Predictions of a model fitted to DFT for known or invented materials (not calculations).

Formula & Space group & Case & Functional & Remark & Result \\
\hline
Ca3ZnTiWO9 & #156 & - & ML-HSE06 & without LO-TO splitting & highest Γ-point phonon frequency 873 cm-1 \\
HfZr2N & C2/m & (001) surface & an ML model of the study of adsorption in HSE06 (starting from r2SCAN's structures) & - & ΔE_F* (HSE06) -3.11 eV \\
Pm-3m SmRh(111) on R-3 TiNb3O6(10-11) & - & - & ML-r2SCAN+rVV10 with HSE06 band edges & this method failed a lab check; 4f levels left out & electron injection barrier 0.49 eV \\
Li2Bi2SnSe6 & #12 & - & ML-r2SCAN+rVV10 & - & estimated band gap E_g 0.77 eV \\
amorphous Si40Sr35Ge25 oxide & - & - & ML-r2SCAN with HSE06's shift & a learned potential made the glass; this method failed a lab check & estimated Tauc gap 5.29 eV \\
CoNi6SbIrO14 & #1 & - & ML-r2SCAN+U & - & plasma frequency ω_p 0.55 eV \\
CaGa3AlZrN6 & #1 & - & an ML model of an optimally tuned hybrid with spin-orbit coupling & - & estimated band gap E_g 3.97 eV \\
Bi2YO6 & #174 & - & ML-r2SCAN+U & - & bulk modulus B_0 135 GPa \\
P-4m2 AlInAs2(100) [zincblende (110)] on R-3 Ba2BiSbO6(01-12) & - & - & ML-r2SCAN+rVV10 with HSE06 band edges & - & valence-band offset (AlInAs2 minus Ba2BiSbO6) 0.83 eV \\
VInAs & P4/nmm & - & ML-r²SCAN & without LO-TO splitting & highest Γ-point phonon frequency 287 cm-1 \\
calcium in copper at 500 K & - & - & ML-r²SCAN & - & segregation free energy at grain boundaries (ΔF_seg) -1.39 eV \\
scheelite-type CaZnF4(001)/wurtz-stannite Cu2MgSiSe4(110) junction & - & - & ML-r2SCAN+rVV10 with HSE06 band edges & - & valence-band offset (CaZnF4 minus Cu2MgSiSe4) -5.06 eV \\
SrZnSn2O6 & C2/c & at 300 K & ML-r²SCAN & - & monoisotopic lattice thermal conductivity 2.95 W/mK \\
junction between β-Ga2O3 and β-Al1.25Ga0.75O3 on β-Ga2O3(−201) & - & - & an ML model of a dielectric-dependent hybrid with spin–orbit coupling & this method failed a lab check & conduction-band offset (β-Al1.25Ga0.75O3 minus β-Ga2O3) 1.03 eV \\
film of crystalline Sc3Mg on a-Al2O3 & - & - & ML-r²SCAN & a learned potential made the glass & unrelaxed W_ad 4.10 J/m2 \\
film of Ti3Fe on a-SiO2 & - & - & ML-r²SCAN & a learned potential made the glass & unrelaxed W_ad 3.04 J/m2 \\